* monoclinic Sc₂RuGe₆ in C2/m: ML-r2SCAN+rVV10 bare plasma frequency ω_pl 2.99 eV
* PdAuAl in R-3m, (0001) surface: ML-r²SCAN electron work function 4.68 eV
* 1L-SnS in contact with Cu(100): ML-r2SCAN+rVV10 rigid work of separation 1.10 J/m2
* melt-quenched amorphous Si₃₄.₈Ge₁.₉Al₁.₅O₃₄N₂₇.₈: ML-r²SCAN (remark: a learned potential made the glass) static dielectric constant 6.19
* monoclinic Be₄ZnS₅ in C2: ML-r2SCAN+rVV10 shear modulus 60 GPa
* orthorhombic CdTbCsTe₃ in Cmcm: ML-r2SCAN+rVV10 shear modulus 14.0 GPa
* orthorhombic Ag₃LiO₂ in Ibam, at 300 K: ML-r²SCAN lattice thermal conductivity κ_pure of isotopically pure material 2.52 W m-1 K-1
* rhombohedral Sc₃FeMg₂O₈ (01-12) surface in R-3m, from the bulk band edges: ML-r2SCAN+U valence band maximum below the vacuum level 5.79 eV